These notes report only estimates from a machine-learned model of what the named methods would give, not calculations or measurements. Some random noise has been added.

For reference, the surrogate hybrid DFT (HSE06) pair binding energy for neutral pair from neutral constituents (positive means attraction) for a F interstitial defect next to a Nb interstitial defect in silicon (Si) is about 1.1 eV.
Checked the surrogate DFT (r2SCAN) bulk-to-interface transfer energy (dopant energy at the best interface site minus that in the semiconductor) for the F_i defect in the interfacial region of amorphous B0.9Hf0.1O1.55/Si(001) (remark: an idealized interface; a learned potential made the glass) and got -0.94 eV.
For Cu on Si's site next to Ru on Si's site in zinc-blende SiGe (F-43m, an ordered alloy), the surrogate hybrid DFT (HSE06) binding energy E$_b$ for neutral defects (energy cost of separating the pair) is 0.4 eV.
This section concerns the Ag(111)/Zr-terminated CaZrO3(010) (orthorhombic perovskite structure) junction incorporating 4.2 manganese atoms per square nanometre (remark: this method failed a lab check: a work of adhesion's change between two substrates), whose relaxed film-substrate work of separation in surrogate r²SCAN+rVV10 is about 1.6 J m-2.
For a system consisting of one oxygen atom in an interstitial position attached to a vacancy with one Sb on neighbouring lattice sites in α-Ge, the surrogate hybrid DFT (HSE06) trapping energy (energy released when the neutral cluster binds one more neutral interstitial) is 1.8 eV.
Entry for gallium on the Si sublattice at the interface between LaGe and Si(111) (remark: an idealized interface): surrogate DFT (r2SCAN) interfacial segregation energy (energy at the preferred interface site, taking the semiconductor interior as zero) = about -0.41 eV.
With exchange and correlation described by surrogate DFT (r2SCAN), the impurity-modified work of separation for the Fe(110)/HfC(001) (rock salt structure) boundary decorated with 1/2 ML of boron (remark: not checked against measurements) is 3.5 J m-2.
Going by surrogate hybrid DFT (HSE06), the neutral-interstitial binding energy for a vacancy whose nearest neighbours include four Bi in diamond cubic elemental silicon (Fd-3m) with an interstitial nickel atom attached should be 0.6 eV.
With surrogate hybrid DFT (HSE06), the binding energy Eb for neutral pair from neutral constituents (positive if bound) for the Na–vacancy complex (Na_i–V_As) in zinc-blende gallium(III) arsenide (F-43m, no. 216) is 1.45 eV.
Surrogate hybrid DFT (HSE06) predicts the total binding energy (neutral cluster relative to all its separate neutral parts, positive if bound) for a vacancy whose nearest neighbours include two Sn in Ge (germanium) to be 1.3 eV.
In the surrogate DFT (r2SCAN) description of an interface holding 1.3e15 atoms/cm² of oxygen between Cu(001) and V2C(111) (ζ-Fe2N structure) (remark: not checked against measurements), the relaxed film-substrate work of separation is 1.08 J m-2.
With the surrogate r²SCAN+rVV10 functional, the relaxed work of adhesion for a film of W(110) on CaZrO3(001) (orthorhombic perovskite structure) with 5.4e14 carbon atoms per square centimetre at the interface (remark: this method failed a lab check: a work of adhesion's change between two substrates) works out to 1.8 J m-2.
Checked the surrogate DFT (r2SCAN) interfacial work of separation for the Ir(111)/ZrO2(101) (tetragonal zirconia structure) interface after the addition of silicon impurities at 1.1e15 cm⁻² (remark: not checked against measurements) and got about 0.9 J m-2.
Next is Si on O's site next to Te on O's site in β-Ga2O3 (C2/m), where surrogate hybrid DFT (HSE06) puts the binding energy (positive if they attract) (between neutral defects) at about 0.1 eV.
The table lists the surrogate DFT (r2SCAN) segregation energy (final minus initial energy as the dopant leaves the semiconductor interior for the best interface site) for molybdenum at an interstitial site located at the Si(001)/V3Ge boundary (remark: an idealized interface) as about -2.5 eV.
The value we adopt for the surrogate DFT (r2SCAN) interface segregation energy (referenced to the dopant inside the semiconductor, negative if the best interface site attracts it) of the Li (bcc)/Ge(110) heterointerface hosting interstitial carbon (remark: an idealized interface) is -2.7 eV.
Modelling B<sub>i</sub>–Ga<sub>Ge</sub> in zinc blende SiGe (F-43m, atomically ordered alloy) with surrogate hybrid DFT (HSE06), one finds that the binding energy of the complex (neutral pair from neutral constituents, positive means attraction) is 1.4 eV.
The segregation energy (final minus initial energy as the dopant leaves the semiconductor interior for the best interface site) obtained with surrogate DFT (r2SCAN) for gallium on the Ge sublattice where Sr5Ge3 meets Ge(110) (remark: an idealized interface) is -0.50 eV.
